Estimated by a model fitted to DFT

ML-HSE gives a C–H defect pair (C_{i}–H_{i}) in alpha-quartz silicon dioxide a binding energy E_b (neutral pair from neutral constituents, isolated defects minus complex) of 3.37 eV.

estimated HSE predicts that an In–Si defect pair (In_{Ga}–Si_{N}) in GaN (gallium(III) nitride) has a binding energy E_b (In_{Ga}^0 + Si_{N}^0 ⇌ (In_{Ga}-Si_{N})^0, isolated defects minus complex) of 0.07 eV.

ML-estimated HSE gives a Ta–Cu defect pair (Ta_{Hf}–Cu_{i}) in ferroelectric orthorhombic hafnium dioxide a binding energy E_b (Ta_{Hf}^0 + Cu_{i}^+ ⇌ (Ta_{Hf}-Cu_{i})^+, isolated defects minus complex) of 0.42 eV.

estimated HSE gives a Ti–Be defect pair (Ti_{Ga}–Be_{i}) in GaAs (gallium(III) arsenide) a binding energy E_b (Ti_{Ga}^0 + Be_{i}^2+ ⇌ (Ti_{Ga}-Be_{i})^2+, isolated defects minus complex) of 0.23 eV.